Provenance: each value below was estimated by a machine-learned model emulating the named method, and none was calculated or measured. Some random noise has been added.

The ML-predicted r²SCAN functional places the interface segregation energy for one S atom in place of a host Si atom in the interfacial region of W/SiGe(001) (remark: an idealized interface) at -2.4 eV.
Evaluating the segregation energy per dopant atom for Mo at an interstitial site at the interface of SiGe3(001) with an overlayer of amorphous Al0.7Ca0.3O1.35 (remark: an idealized interface; a learned potential made the glass) with ML-predicted r²SCAN gives about -2.1 eV.
Within ML-predicted r²SCAN, the interface segregation energy (referenced to the dopant inside the semiconductor, negative if the best interface site attracts it) for an extra Cl atom between lattice sites at the plane of contact between WB2 and Si(111) (remark: an idealized interface) comes to -2.7 eV.
The table lists the ML-predicted r²SCAN bulk-to-interface segregation energy for In on a host lattice site at the SiGe(110) face beneath a layer of NbGe2 (remark: an idealized interface) as -0.7 eV.
The ML-predicted r²SCAN number for the segregation energy per atom (most stable interface position minus a position inside the semiconductor) of an extra B atom between lattice sites where ZrOs meets Si(001) (remark: an idealized interface) is -3.29 eV.
Checked the ML-predicted r²SCAN segregation energy for an interstitial S atom where Mo3Ga meets Si(111) (remark: an idealized interface) and got -3.2 eV.
System: substitutional Al on the Si site where HfGe meets SiGe(001) (remark: an idealized interface); functional: ML-predicted r²SCAN; segregation energy: -0.5 eV.
Based on ML-predicted r²SCAN, the segregation energy per atom (most stable interface position minus a position inside the semiconductor) for an extra Cu atom between lattice sites located at the Si(001)/amorphous Ba0.8La0.2O1.1 boundary (remark: an idealized interface; a learned potential made the glass) is estimated at 0.07 eV.
In ML-predicted r²SCAN, the segregation energy (dopant energy at the best interface site minus that inside the semiconductor) associated with one Pd atom in an interstitial position at the buried interface of VSn2 (relaxed from COD 1528218)-covered Ge(111) (remark: an idealized interface) is -1.8 eV.
The value we adopt for the ML-predicted r²SCAN interface segregation energy of interstitial vanadium at the Ni3Ge (Cu3Au type)/Si(001) interface (remark: an idealized interface) is about -1.70 eV.
At the ML-predicted r²SCAN level, the dopant segregation energy (best interface site relative to the semiconductor interior, negative if the interface is preferred) for an interstitial Zr atom at the buried interface of TiC-covered Si(111) (remark: an idealized interface) is -2.32 eV.
